Machine-learning estimates, not calculations

θ-aluminium oxide, complex of carbon in an interstitial position and silver substituting for aluminum
functional: surrogate DFT-HSE06
binding energy E_b (energy released on pairing) for Ag_Al²⁻ + C_i²⁻ -> (Ag_Al–C_i)⁴⁻: -1.02 eV

4H-silicon carbide, complex of potassium in an interstitial position and zinc substituting for silicon
functional: estimated DFT-HSE06
binding energy E_b (energy released on pairing) for neutral pair from neutral constituents: 3.6 eV